Estimates, from a fitted model

Columns: ML-estimated band gap [electronvolts]; ML-estimated ΔH_f [eV per atom]; ML-estimated incompressibility [GPa]; ML-estimated static permittivity
Pd3Te2S8 = 1.26 -0.21 30.6 15
Rb2NaInBr6 = 3.38 -1.65 17.1 7.6
GeTe2WSe2 = 0.55 -0.26 40.7 18
Sb1.22Bi0.75S0.76O2.28 = 2.24 -1.16 37.0 44
Sn0.99TeRu0.01 = 0.23 -0.30 37.9 160
Zn0.9Mg2.1Bi2 = 0.05 -0.25 40.6 28
GeLaLiSe4 (Ama2) = 2.21 -1.31 35.6 13
YORuS2 = 0.66 -1.78 109 19